# Surrogate-model predictions for possibly hypothetical materials (not simulated directly)

Calculations on a-(HfO2)0.45(ZrO2)0.36(BaO)0.19 with ML-r²SCAN (remark: a learned potential made the glass) yield a static dielectric constant of 18.6.
Calculations on a-(ZnO)0.52(GeO2)0.34(SiO2)0.14 with ML-r2SCAN+rVV10 (remark: a learned potential made the glass) yield a per-atom formation energy of -1.88 eV per atom.